| Formula | Space group | Functional | ε_s |
|---|---|---|---|
| tetragonal Nb5SbO15 | P4/n | ML-r2SCAN+rVV10 | 44.4 |
| triclinic Li3Ta2TiGaSi3O16 | P-1 | ML-r2SCAN+rVV10 | 18.9 |
| orthorhombic BaSrGd2Tm2S8 | Pnma | ML-DFT (r2SCAN) | 16.4 |
| hexagonal Cu3In2CrO6 | P6_3/mcm | ML-r2SCAN+U and HSE06 | 8.4 |